Compound, Symmetry, Case, Theory, Result
Li4OsH6, R-3c, T = 300 K, ML-r²SCAN, isotope-pure lattice thermal conductivity (LTC) 3.2 W/(m K)
GeS2 (germanium disulfide), Ibam, T = 300 K, ML-r2SCAN+rVV10, isotope-pure lattice thermal conductivity (LTC) 7.5 W/(m K)
YTaO4 (yttrium tantalate), I41/a, T = 300 K, ML-r²SCAN, isotope-pure lattice thermal conductivity (LTC) 4.4 W/(m K)
ZnAlSbSe, Cc, temperature: 300, ML-r2SCAN+rVV10, "Tr(κL)/3 of the isotopically pure material at 300 K (BTE, r2SCAN functional) 10.1 W/(m K)"